Machine-learning estimates, not calculations

| Formula | Theory | Remark | Ideal work of separation [J/m2] |
|---|---|---|---|
| hexagonal TaSi2(10-11) on rhombohedral NaInSe2(10-11) | ML-r²SCAN+rVV10 | this method failed a lab check: work of separation | 1 |
| P6222 NbSi2(10-10) on Pm-3m SrTl(110) | ML-r²SCAN+rVV10 | - | 1.8 |
| I4/mmm SrGa4(101) on P6/mmm TiB2(0001) | ML-r²SCAN+rVV10 | - | 3.9 |
| V(110)/IrO2(100) (rutile type) interface | ML-r²SCAN+rVV10 | this method has passed no lab check, and failed one on pairs that react | 6 |
| tetragonal SrHCl(001) on cubic SrTe(100) | ML-r²SCAN+rVV10 | - | 0.2 |
| I4/mmm Mn2Au(110) on Pnma PbBr2(001) | ML-r²SCAN+rVV10 | this method failed a lab check: work of separation | 0.7 |
| hexagonal WB2(0001) on rhombohedral Ca2AsI(0001) | ML-r²SCAN+rVV10 | this method failed a lab check: work of separation | 0.7 |
| cubic SrHg(100) on cubic YMg(111) | ML-r²SCAN+rVV10 | - | 2.2 |
| Pnma LaYO3(100) on P-4m2 AlInAs2(001) [zincblende (100)] | ML-r²SCAN+rVV10 | - | 1 |
| hexagonal Ta2GaC(0001) on hexagonal NbAu2(10-11) | ML-r²SCAN+rVV10 | - | 4.7 |
| orthorhombic PbO(100) on trigonal CaMg2Bi2(0001) | ML-r²SCAN+rVV10 | - | 0.4 |
| cubic Rb3AuO(110) on TiO2(112) [I41/amd] | ML-r²SCAN+rVV10 | - | 0.7 |